Crystal & Space group & Method & Energy separation of the spin-split conduction bands [meV] \\
\hline
C$_{15}$H$_{20}$O$_3$ & P$\bar{1}$ & ML-r2SCAN+SOC & 0.0 \\
C$_{14}$H$_{10}$P$_2$Pt & C2/c & ML-r2SCAN+SOC & 0.0 \\
Sr3Ag2S4 & R-3m & ML-r2SCAN+SOC & 0.0 \\
C16H36Cl8N4O4Pb3 & P-1 & ML-r2SCAN+SOC & 0.0 \\
ScYTl$_2$S$_4$ & P2/m & ML-r2SCAN+SOC & 0.0 \\
AlLaBa$_2$S$_5$ & Cmc2$_1$ & ML-r2SCAN+SOC & 0.0 \\
SrCd(SeO4)2 & R-3 & ML-r2SCAN+SOC & 0.0 \\
ordered Ba$_2$YTa$_{0.5}$Nb$_{0.5}$O$_6$ & P$\bar{1}$ & ML-r2SCAN+SOC & 0.0 \\